Compound, Symmetry, System, Method, Defect formation enthalpy ΔH_f [eV]
Al₇Be₄BO₁₆, P1, "neutral point defect V_O, oxygen-rich environment", ML-r²SCAN, 7.26
MnZnTe₂, P4̄m2, "neutral point defect V_Te, tellurium-rich environment", ML-r2SCAN+rVV10, 3.63
Pt₇Ga₈ZnSr₆, I4̄3m, "neutral point defect V_Pt, platinum-rich environment", ML-r²SCAN, 2.07
AuSmGe, P6₃/mmc, "neutral point defect V_Sm, samarium-rich environment", ML-r²SCAN, 3.87